Surrogate-model predictions

Formula; Space group; System; Method; Remark; Result
zinc-blende ZnTe; -; P replacing Te adjacent to Na replacing Zn (P_Te–Na_Zn); ML-estimated HSE; shallow levels aren't counted; transition level above valence band (-1/-2) 0.23 eV
InGaZnO4; P2/m; N on O's site next to interstitial Fe, an ordered alloy; ML-estimated HSE; shallow levels aren't counted; transition level above valence band (+1/0) 2.36 eV
alpha-aluminium oxide; -; O vacancy adjacent to Ni replacing Al (V_O–Ni_Al); surrogate HSE; shallow levels aren't counted; transition level above valence band (-1/-2) 6.49 eV
monoclinic hafnium dioxide; P2_1/c, no. 14; Zr replacing Hf adjacent to Si replacing O (Zr_Hf–Si_O); ML-predicted HSE; shallow levels aren't counted; transition level above valence band (0/-1) 3.31 eV
α-quartz silicon(IV) oxide; -; Cu interstitial defect adjacent to Nb replacing Si (Cu_i–Nb_Si); surrogate HSE; shallow levels aren't counted; transition level above valence band (-1/-2) 7.24 eV